Formula; Symmetry; System; Functional; Remark; Result
CrP2 on ZnTe(001); -; -; ML-DFT-r2SCAN; -; γ_int 1.36 J/m^2
VRu2Ir6; C2/m; -; ML-DFT-r2SCAN; -; enthalpy of formation -0.20 eV atom⁻¹
non-crystalline Ti0.57La0.25Pb0.1Bi0.08O1.73; -; -; ML-r²SCAN with HSE06's shift; "a learned potential made the glass; this method failed a lab check"; predicted optical gap E_opt from Tauc extrapolation 3.86 eV
La3YTm3ScS12; Cmcm; Br at the S position; ML-DFT-HSE06; "further charges may be stable; 4f levels left out"; (+1/0) defect level above the top of the valence band 1.92 eV
InAs0.75Sb0.25/Zn0.25Cd0.3125Mg0.4375S0.75Se0.25 on GaAs0.4375Sb0.5625(001); -; -; ML-HSE06 + spin-orbit coupling; this method failed a lab check; VBM of InAs0.75Sb0.25 relative to Zn0.25Cd0.3125Mg0.4375S0.75Se0.25 1.89 eV
ordered CdSn0.5Si0.5As2; I-4; -; ML-DFT-HSE06; -; high-frequency dielectric constant ε∞ 11.3
Pb2OS (11-26) surface; R-3m; -; ML-r²SCAN+rVV10; -; specific surface energy 0.38 J/m^2
Rb3LaBi2Te6; P-1; -; ML-DFT-r2SCAN; -; electronic contribution to the dielectric constant from r2SCAN 7.90
LaZr7BiPt7; Cm; -; ML-DFT-r2SCAN; -; modulus of rigidity (G) 45.5 GPa
BaGaAsS; C2/c; -; ML-DFT-r2SCAN; without LO-TO splitting; ω_max(Γ) 344 1/cm
Fm-3m Co2FeSi(110) on R-3c AlF3(11-20); -; -; ML-r²SCAN+rVV10; this method failed a lab check; work of separation (WoS) 0.51 J/m^2
Pd4Sc4Al; I4/mmm; -; ML-DFT-r2SCAN; -; enthalpy of formation -0.81 eV atom⁻¹